Machine-learning estimates, not calculations

Calculations on a F interstitial defect complexed with a C interstitial defect (F_{i}–C_{i}) in wurtzite GaN (P63mc, no. 186) with surrogate DFT-HSE06 yield a binding energy for C_{i}⁰ + F_{i}⁻¹ -> (C_{i}-F_{i})⁻¹ (energy released on pairing) of 0.94 eV.
Calculations on Zn at the Al position complexed with Sr at the Al position (Zn_{Al}–Sr_{Al}) in α-Al2O3 with surrogate DFT-HSE06 yield a binding energy for neutral defects (energy released on pairing) of 0.77 eV.
Calculations on Ge at the Zn position complexed with Cl at the Te position (Ge_{Zn}–Cl_{Te}) in sphalerite ZnTe with ML-DFT-HSE06 yield a binding energy for E_F at the VBM (energy released on pairing) of -0.67 eV.
Calculations on Se at the N position complexed with P at the N position (Se_{N}–P_{N}) in wurtzite AlN (P63mc, no. 186) with surrogate DFT-HSE06 yield a binding energy for P_{N}⁰ + Se_{N}⁰ -> (P_{N}-Se_{N})⁰ (energy released on pairing) of 0.14 eV.
With ML-predicted DFT-HSE06, we obtain for Ge at the La position complexed with Ag at the La position (Ge_{La}–Ag_{La}) in rhombohedral LaAlO3 (R-3c, no. 167) a binding energy for Ag_{La}⁻² + Ge_{La}⁻¹ -> (Ag_{La}-Ge_{La})⁻³ (energy released on pairing) of 0.1 eV.
Calculations on a native O interstitial complexed with a K interstitial defect (O_{i}–K_{i}) in hexagonal La2O3 (P-3m1, no. 164) with ML-estimated DFT-HSE06 yield a binding energy for neutral defects (energy released on pairing) of 2.63 eV.
With surrogate DFT-HSE06, we obtain for a Cr interstitial defect complexed with Zr at the Hf position (Cr_{i}–Zr_{Hf}) in ferroelectric orthorhombic HfO2 a binding energy for Fermi level at the host's own trapped hole's level (energy released on pairing) of 0.1 eV.
With surrogate DFT-HSE06, we obtain for a Co interstitial defect complexed with a substitutional Ag dopant (Co_{i}–Ag_{Si}) in c-Si a binding energy for Ag_{Si}⁰ + Co_{i}⁺¹ -> (Ag_{Si}-Co_{i})⁺¹ (energy released on pairing) of 0.7 eV.
With surrogate DFT-HSE06, we obtain for Si at the Hf position complexed with Ga at the Zr position (Si_{Hf}–Ga_{Zr}) in HfZrO4 (Pc, no. 7) (atomically ordered alloy) a binding energy for Ga_{Zr}⁺¹ + Si_{Hf}⁺¹ -> (Ga_{Zr}-Si_{Hf})⁺² (energy released on pairing) of 0.56 eV.
With ML-estimated DFT-HSE06, we obtain for Sc on C's site next to Ti on Si's site in 4H-SiC (P63mc) a binding energy for E_F at midgap (energy released on pairing) of 0.91 eV.
With ML-predicted DFT-HSE06, we obtain for Ba at the Zn position complexed with As at the Zn position (Ba_{Zn}–As_{Zn}) in B4 ZnO a binding energy for As_{Zn}⁺² + Ba_{Zn}⁰ -> (As_{Zn}-Ba_{Zn})⁺² (energy released on pairing) of 0.25 eV.
Calculations on a Na interstitial defect complexed with Be at the Ga position (Na_{i}–Be_{Ga}) in beta-Ga2O3 with ML-predicted DFT-HSE06 yield a binding energy for Be_{Ga}⁰ + Na_{i}⁺¹ -> (Be_{Ga}-Na_{i})⁺¹ (energy released on pairing) of 0.47 eV.
With ML-DFT-HSE06, we obtain for a Na interstitial defect complexed with the O vacancy (Na_{i}–V_{O}) in cubic Y2O3 a binding energy for V_{O}⁻¹ + Na_{i}⁺¹ -> (V_{O}-Na_{i})⁰ (energy released on pairing) of 0.99 eV.
Calculations on a Mn interstitial defect complexed with Mo at the W position (Mn_{i}–Mo_{W}) in 2H-WSe2 with surrogate DFT-HSE06 yield a binding energy for E_F at the VBM (energy released on pairing) of -0.03 eV.
Calculations on a Be interstitial defect complexed with Zn at the Ga position (Be_{i}–Zn_{Ga}) in zinc-blende GaAs with ML-predicted DFT-HSE06 yield a binding energy for E_F at midgap (energy released on pairing) of 0.94 eV.
With ML-predicted DFT-HSE06, we obtain for Nb on Ga's site next to Y on Ga's site in CuAu-I ordered InGaAs2 (P-4m2) (an ordered alloy) a binding energy for Nb_{Ga}⁰ + Y_{Ga}⁰ -> (Nb_{Ga}-Y_{Ga})⁰ (energy released on pairing) of 0.09 eV.